Q: What does ML-r2SCAN meta-GGA give for orthorhombic AlBa3Ge3 (No. 44)?
A: The ρλ along the most favorable axis is 20 ×10⁻¹⁶ Ω m².

Task: estimate the ML-r2SCAN meta-GGA result for orthorhombic Cr2CuPd2 (No. 63).
Answer: ρλ along the most favorable axis 14 ×10⁻¹⁶ Ω m²

Task: estimate the ML-r²SCAN+rVV10 result for orthorhombic Hg5Sn2Sb3As7 (No. 26).
Answer: ρλ along the most favorable axis 46 ×10⁻¹⁶ Ω m²

Task: estimate the ML-r2SCAN meta-GGA result for orthorhombic VZr (No. 51).
Answer: ρλ along the most favorable axis 17 ×10⁻¹⁶ Ω m²

Task: estimate the ML-r²SCAN+rVV10 result for tetragonal Bi15Ag2In6Ca6 (No. 123).
Answer: ρλ along the most favorable axis 15 ×10⁻¹⁶ Ω m²

Q: What does ML-r2SCAN meta-GGA give for LaMg2SnGa (I4mm)?
A: The ρλ along the most favorable axis is 14 ×10⁻¹⁶ Ω m².

Task: estimate the ML-r2SCAN meta-GGA result for Al2Zn12Co6SbP3 (I-42m).
Answer: ρλ along the most favorable axis 32 ×10⁻¹⁶ Ω m²

Task: estimate the ML-r2SCAN meta-GGA result for tetragonal ZrY8 (No. 139).
Answer: ρλ along the most favorable axis 20 ×10⁻¹⁶ Ω m²

Q: What does ML-r2SCAN meta-GGA give for orthorhombic Ga13Ge3 (No. 38)?
A: The ρλ along the most favorable axis is 11 ×10⁻¹⁶ Ω m².

Q: What does ML-r2SCAN meta-GGA give for orthorhombic Tb5GeMn6 (No. 71)?
A: The ρλ along the most favorable axis is 27 ×10⁻¹⁶ Ω m².

Task: estimate the ML-r2SCAN meta-GGA result for trigonal CoGaVMn2HoGe (No. 156).
Answer: ρλ along the most favorable axis 21 ×10⁻¹⁶ Ω m²

Task: estimate the ML-r2SCAN meta-GGA result for monoclinic Co9GaZn5Mn6 (No. 9).
Answer: ρλ along the most favorable axis 15 ×10⁻¹⁶ Ω m²

Task: estimate the ML-r2SCAN meta-GGA result for tetragonal Al2Sc3 (No. 123).
Answer: ρλ along the most favorable axis 18 ×10⁻¹⁶ Ω m²

Task: estimate the ML-r2SCAN meta-GGA result for tetragonal InMnOs2 (No. 139).
Answer: ρλ along the most favorable axis 14 ×10⁻¹⁶ Ω m²

Task: estimate the ML-r2SCAN meta-GGA result for monoclinic CoLaS4 (No. 14).
Answer: ρλ along the most favorable axis 104 ×10⁻¹⁶ Ω m²

Q: What does ML-r2SCAN meta-GGA give for monoclinic Cu4Mg2Ca3 (No. 12)?
A: The ρλ along the most favorable axis is 12 ×10⁻¹⁶ Ω m².

Task: estimate the ML-r2SCAN meta-GGA result for monoclinic W2Sc6C (No. 14).
Answer: ρλ along the most favorable axis 28 ×10⁻¹⁶ Ω m²

Task: estimate the ML-r2SCAN meta-GGA result for tetragonal VHf2Sc (No. 123).
Answer: ρλ along the most favorable axis 15 ×10⁻¹⁶ Ω m²

Q: What does ML-r2SCAN meta-GGA give for hexagonal Sn2Zn3CuNi (No. 194)?
A: The ρλ along the most favorable axis is 12 ×10⁻¹⁶ Ω m².

Task: estimate the ML-r2SCAN meta-GGA result for rhombohedral CrSbSe2 (No. 166).
Answer: ρλ along the most favorable axis 19 ×10⁻¹⁶ Ω m²

Task: estimate the ML-r2SCAN meta-GGA result for monoclinic Cu2Pd2ZrHf2As4 (No. 6).
Answer: ρλ along the most favorable axis 24 ×10⁻¹⁶ Ω m²

Q: What does ML-r2SCAN meta-GGA give for orthorhombic MoVWAg (No. 44)?
A: The ρλ along the most favorable axis is 11 ×10⁻¹⁶ Ω m².

Q: What does ML-r2SCAN meta-GGA give for rhombohedral Pd2V3Ta3 (No. 155)?
A: The ρλ along the most favorable axis is 18 ×10⁻¹⁶ Ω m².

Task: estimate the ML-r2SCAN meta-GGA result for orthorhombic Fe4Ta3Sc (No. 47).
Answer: ρλ along the most favorable axis 12 ×10⁻¹⁶ Ω m²